trigonal RhTiSb2 (P-3m1) was studied in ML-r2SCAN, where its Poisson's ratio equals 0.30.
tetragonal Pt4Rh4Cr (I4/mmm) was studied in ML-r2SCAN, where its Poisson's ratio equals 0.28.
Within ML-r2SCAN, AuInGa2 (R3m) is found to have a Poisson's ratio of 0.41.
Within ML-r2SCAN, Ta2AlN (P43) is found to have a Poisson's ratio of 0.28.
monoclinic NbLa8Si2 (C2/m) was studied in ML-r2SCAN, where its Poisson's ratio equals 0.31.
Y3MgZn6BiPd6Ru3 (Pmm2) was studied in ML-r2SCAN, where its Poisson's ratio equals 0.35.
monoclinic In2Pd8La (C2/m) was studied in ML-r2SCAN, where its Poisson's ratio equals 0.37.
Ti2SiO (I41/amd) was studied in ML-r2SCAN, where its Poisson's ratio equals 0.29.
monoclinic Au2Pd3Mn4Ti5Sr2 (C2/m) was studied in ML-r2SCAN, where its Poisson's ratio equals 0.29.
orthorhombic Ag9Cd3Cs3Se8S (Fmmm) was studied in ML-r2SCAN+rVV10, where its Poisson's ratio equals 0.34.
hexagonal Re2MoB6 (P6_3/mmc) was studied in ML-r2SCAN, where its Poisson's ratio equals 0.19.
Within ML-r2SCAN, ScIr6Sn (Fm-3m) is found to have a Poisson's ratio of 0.30.
Within ML-r2SCAN, monoclinic RhPt3Y (P2_1/m) is found to have a Poisson's ratio of 0.34.
Within ML-r2SCAN, tetragonal ZnCuPS4 (I-4) is found to have a Poisson's ratio of 0.28.
Within ML-r2SCAN, trigonal Cd2SrO3 (P-3m1) is found to have a Poisson's ratio of 0.32.
Mg3HfSi3Ge2 (P-62m) was studied in ML-r2SCAN, where its Poisson's ratio equals 0.32.
K2MgSnO4 (I-4) was studied in ML-r2SCAN, where its Poisson's ratio equals 0.33.
trigonal SnLa2BaTe2 (P-3m1) was studied in ML-r2SCAN+rVV10, where its Poisson's ratio equals 0.26.
Within ML-r2SCAN, cubic NiCu3Al4Y16 (F-43m) is found to have a Poisson's ratio of 0.28.
Within ML-r2SCAN+rVV10, rhombohedral Li5Zr2Cu4 (R-3m) is found to have a Poisson's ratio of 0.29.
Within ML-r2SCAN, trigonal Pd2In2Mg9Dy3 (P3m1) is found to have a Poisson's ratio of 0.30.
monoclinic CoEu2BaTe5 (C2) was studied in ML-r2SCAN+U, where its Poisson's ratio equals 0.32.
Within ML-r2SCAN, monoclinic Zn2MnCa8 (C2/m) is found to have a Poisson's ratio of 0.30.
Within ML-r2SCAN, orthorhombic Sn5Ga5C8 (Imm2) is found to have a Poisson's ratio of 0.23.
Within ML-r2SCAN, monoclinic Tc2GdLaO10 (P2_1/c) is found to have a Poisson's ratio of 0.29.
tetragonal Mg5CaTe8 (I-4) was studied in ML-r2SCAN+rVV10, where its Poisson's ratio equals 0.39.
Within ML-r2SCAN, monoclinic Sn2Ag2ZrLi4F18 (Cc) is found to have a Poisson's ratio of 0.31.
Within ML-r2SCAN, monoclinic AlGa2Sr2 (C2/m) is found to have a Poisson's ratio of 0.22.
Within ML-r2SCAN, tetragonal InNiPt2 (P4/mmm) is found to have a Poisson's ratio of 0.33.
orthorhombic AuW2N (Pmmm) was studied in ML-r2SCAN, where its Poisson's ratio equals 0.32.
cubic Y2Co4Ge3Al (P-43m) was studied in ML-r2SCAN, where its Poisson's ratio equals 0.29.
Within ML-r2SCAN, hexagonal Al3CoAg3Ge2 (P-62m) is found to have a Poisson's ratio of 0.34.